ML-DFT-r2SCAN gives orthorhombic Zr2Mn2In(221) surface (space group #65) a work function Φ of 4.01 eV. ML-DFT-r2SCAN predicts that ErSi on Ga2AsP(110) has an interfacial energy γ of -0.41 J/m2. ML-DFT-r2SCAN predicts that rhombohedral HoCuO2 (space group #166) has a low-frequency dielectric constant of 10.5. ML-r2SCAN, from the Fermi surface predicts that orthorhombic ScHfZn2 (space group #38) has an average Drude plasma frequency of 3.36 eV. ML-r2SCAN+rVV10 predicts that the ZrMo2(100)/Y2Si2O7(010) interface (remark: this method failed a lab check) has a W_sep of 2.07 J/m2. ML-RPBE predicts that tetragonal BaGa2GeN4(102) surface (space group #121) has an O adsorption energy (RPBE) of 1.00 eV. ML-DFT-r2SCAN gives monoclinic Ca4PdGa3 (space group #6) a predicted energy band gap of 0.00 eV. an ML model of a dielectric-dependent hybrid+SOC predicts that Ba0.5Sr0.5Zr0.25Ge0.75O3/KTaO3 on KNbO3(001) (remark: this method failed a lab check) has a conduction band discontinuity ΔEc (positive if higher in KTaO3) of -0.57 eV. ML-HSE06+SOC predicts that In0.875Ga0.125As/Al0.25Ga0.75As0.625P0.375 on GaAs(001) (remark: this method failed a lab check) has a conduction band discontinuity ΔEc (positive if higher in Al0.25Ga0.75As0.625P0.375) of 0.90 eV. ML-HSE06+SOC gives InAs0.9375Sb0.0625/In0.1875Ga0.8125Sb on InP(001) (remark: this method failed a lab check) a valence band discontinuity ΔEv (positive if higher in InAs0.9375Sb0.0625) of -0.67 eV. ML-DFT-r2SCAN predicts that rhombohedral Ca7Ti2Ta4O21 (space group #166) has an average electron effective mass of 1.34 m_0. ML-r2SCAN+rVV10 with HSE06 band edges gives the Al(100)/Bi2O2Se(101) contact (remark: this method failed a lab check) an electron injection barrier of -0.58 eV. ML-DFT-r2SCAN predicts that CoGa3 on AlGaN2(10-10) has an interfacial energy γ of 1.58 J/m2. ML-DFT-r2SCAN predicts that orthorhombic La6Zn5Sn (space group #65) has a predicted energy band gap of 0.00 eV. ML-r2SCAN+rVV10 predicts that triclinic C34H24N6O10Cr2 (space group #2) has an average electron effective mass of 8.5 m_0. ML-DFT-r2SCAN gives tetragonal Al2CrGa8 (space group #123) a modulus of rigidity of 19.4 GPa. ML-DFT-r2SCAN predicts that Bi and Sn on each other's sites in Bi2SnO5 (space group Cmc21) (charge: 0) has an antisite pair formation energy (nearby sites) of 1.26 eV. an ML model of a learned potential predicts that amorphous Ge12Sb13S75 has a volumetric mass density of 2.86 g cm⁻³. ML-HSE06, on the structure from B3LYP predicts that Al8In12Sb5P15 (space group Amm2) has a HSE06 electronic dielectric constant of 9.6. ML-r2SCAN+rVV10 predicts that the AlS bilayer (remark: this method failed a lab check) has a work of separation W_sep of 0.225 J/m2. ML-DFT-r2SCAN predicts that the (100) surface of ZrVIr (space group Imma) has an E_surf of 2.66 J/m2. ML-DFT-HSE06 predicts that monoclinic PtSc5O8 (space group #5) has a predicted energy band gap of 1.93 eV. ML-r2SCAN+rVV10 with HSE06 band edges predicts that B on As's site in BeCdSn2As4 (space group I-4) (in the growth that favours it most) (remark: further charges may be stable) has an energy of defect formation with the Fermi level at the gap centre of 2.76 eV. ML-HSE06+SOC predicts that the AlAsSb (Sb fraction 0.3125)–CdMgS (Cd fraction 0.3125) heterointerface, coherently strained to (001)-oriented GaP0.25Sb0.75 (remark: this method failed a lab check) has a valence band discontinuity ΔEv (positive if higher in AlAs0.6875Sb0.3125) of 2.00 eV. ML-DFT-r2SCAN gives monoclinic CuBeGaSe3(010) surface (space group #9) an E_surf of 0.43 J/m2. ML-DFT-HSE06 gives monoclinic NaCuCrSe3 (space group #11) a predicted energy band gap of 0.00 eV. ML-DFT-r2SCAN gives hexagonal WGa (space group #194) an αV/3 at 300 K of 8.2 ppm/K. ML-DFT-r2SCAN predicts that largely disordered IrTi on amorphous Al2O3 with 2 O/nm² between them (remark: a learned potential made the glass; this method failed a lab check) has a Φm,eff of 4.29 eV. ML-r2SCAN+rVV10 gives tetragonal Ag3PS4(102) surface (space group #121) an ionization energy of 5.74 eV. ML-DFT-r2SCAN predicts that rhombohedral Sc2Ir2Sb (space group #166) has a modulus of rigidity of 48.7 GPa. ML-DFT-r2SCAN gives cubic Sr2RuH6 (space group #225) a formation enthalpy of -0.71 eV/atom. ML-DFT-r2SCAN predicts that monoclinic Cu2(TeO3)2·H2O (space group #14) has an average electron effective mass of 13.9 m_0.